All values below are estimates from a machine-learned model of what the named method would give, not calculations or measurements. Some random noise has been added.

The ML-r2SCAN+rVV10 data give the interfacial work of separation for an overlayer of Ce(111) on ZrC(001) (rock salt structure) with O at 12.7 atoms per nm² at the buried interface (remark: this method has passed no lab check, and failed one on pairs that react) as 1.0 J/m2.
As for the Co(0001)/Pt-ended delafossite-type PtCoO2(0001) interface with 8.3e14 B atoms per square centimetre (remark: not checked against measurements), the interfacial work of separation with ML-r2SCAN comes out at 4.9 J/m².
In ML-r2SCAN, the dopant segregation energy associated with Sb on a host lattice site at the SiGe3(001) face beneath a layer of amorphous Tm0.7Al0.3O0.91N0.39 (remark: an idealized interface; a learned potential made the glass) is -1.5 eV.
Applied to the nearest-neighbour pair of a single Li atom replacing Si and the C_i defect in SiGe, ordered as zinc blende (the real alloy is random), ML-HSE06 gives the binding energy (drop in energy from two distant neutral defects to one neutral pair) as 2.18 eV.
Within ML-HSE06, the overall cluster binding energy (all species neutral, positive when more stable than the fully separated parts) for a dopant-vacancy complex of composition Sn2Te2V in Si (Fd-3m) comes to 7.0 eV.
In this work, the relaxed separation work (lower of the values for leaving the impurity on the film or on the substrate) for antifluorite-type Li2O(111) coated with Pt(111), with 9.5 atoms/nm² of B at the boundary (remark: not checked against measurements) at the ML-r2SCAN level is 1.5 J/m².
Our ML-r2SCAN estimate of the interfacial work of separation (both surfaces relaxed, impurity retained by the one that binds it more strongly) for the Co(0001)-on-wolframite-type MgWO4(010) interface carrying S at 0.15 monolayer coverage (remark: not checked against measurements) is 0.17 J/m2.
